Rough figures, taken from calculations and perturbed at random

Within approximate HSE06, a complex of a La-for-Hf substitution and a Mg-for-Hf substitution in HfO<sub>2</sub> (hafnia) (Pca2<sub>1</sub>, no. 29) (remark: the host may rearrange around La_Hf–Mg_Hf(+2); the host may rearrange around La_Hf(+1); the host may rearrange around Mg_Hf(+1)) is found to have a pair binding energy (positive means attraction) for La<sub>Hf</sub> (q = +1) + Mg<sub>Hf</sub> (q = +1) ⇌ (La<sub>Hf</sub>-Mg<sub>Hf</sub>) (q = +2) of 0.38 eV. A complex of a F-for-O substitution and a Mo-for-In substitution in bixbyite indium(III) oxide (Ia-3, no. 206) was studied in approximate HSE06, where its pair binding energy (positive means attraction) for neutral pair from neutral constituents equals -0.34 eV. A complex of a C-for-O substitution and a native Ga interstitial in β-gallium(III) oxide was studied in approximate HSE06, where its pair binding energy (positive means attraction) for C<sub>O</sub> (q = 0) + Ga<sub>i</sub> (q = +1) ⇌ (C<sub>O</sub>-Ga<sub>i</sub>) (q = +1) equals 3.46 eV. Within approximate HSE06, a complex of a Be-for-Al substitution and a Ge-for-Al substitution in AlN (aluminum nitride) is found to have a pair binding energy (positive means attraction) for Fermi level at the valence band maximum of 0 eV. Ge on Si's site next to interstitial Cr in diamond cubic Si (Fd-3m) was studied in approximate HSE06, where its pair binding energy (positive means attraction) for neutral pair from neutral constituents equals -0.18 eV. N on O's site next to a vacancy of Al in α-Al2O3 (R-3c) was studied in approximate HSE06 (remark: N_O–v_Al can rearrange into a lower defect; v_Al can rearrange into a lower defect), where its pair binding energy (positive means attraction) for N<sub>O</sub> (q = 0) + V<sub>Al</sub> (q = 0) ⇌ (N<sub>O</sub>-V<sub>Al</sub>) (q = 0) equals 3.94 eV. A complex of a N-for-O substitution and a vacancy on the O sublattice in monoclinic zirconium dioxide (P2<sub>1</sub>/c, no. 14) was studied in approximate HSE06 (remark: the host may rearrange around N_O–v_O(+7); N_O–v_O(+7) may not be converged), where its pair binding energy (positive means attraction) for N<sub>O</sub> (q = +5) + V<sub>O</sub> (q = +2) ⇌ (N<sub>O</sub>-V<sub>O</sub>) (q = +7) equals -0.6 eV. Within approximate HSE06, a complex of a C-for-Si substitution and a Zr-for-Si substitution in α-quartz silica (P3<sub>2</sub>21, no. 154) (remark: C_Si–Zr_Si(-2) has rearranged away from the named sites; the host may rearrange around C_Si–Zr_Si(-2); some electrons of C_Si(-2) may be the host's own; the host may rearrange around C_Si(-2)) is found to have a pair binding energy (positive means attraction) for C<sub>Si</sub> (q = -2) + Zr<sub>Si</sub> (q = 0) ⇌ (C<sub>Si</sub>-Zr<sub>Si</sub>) (q = -2) of 2.71 eV.